Estimates, from a fitted model

# ML-estimated coefficient of thermal conductivity [W/(m K)]; ML-estimated characteristic Debye temperature [K]; ML-estimated atomic volume Ω [Å³]; ML-estimated volume modulus [gigapascals]
cobalt titanium zirconium sulfide Co0.25Ti0.95Zr0.05S2 1.43 408 17.5 72
gadolinium nickel antimonide GdNiSb 2.54 299 21 90
Co2Ge0.75Si0.25O4 3.30 511 10.7 160
beryllium silicide Be2Si 41.9 959 11.7 100
copper titanium nitride CuTiN2 13.7 500 10.8 190
BeGeS3 4.81 331 19.9 34
rubidium lithium neodymium telluride Rb0.94Li0.06NdTe2 1.29 170 38 27
TaCuSn 12.4 280 17.2 130
Na3Nb2Cl3O5 1.51 303 17.2 39
tin lead sulfide Sn0.39Pb0.61S 0.56 203 25 43
KTe4BrO6 1.14 207 18.9 30
barium indium phosphide Ba3InP3 1.06 224 31 38
Hf3S4Cl 6.4 266 19.9 73
Rb2Y3F11 2.52 340 15.8 59
CsCaBr2.55Cl0.45 (Pm-3m) 0.77 166 36 20
titanium silver antimonide Ti5AgSb3 4.71 321 18.6 110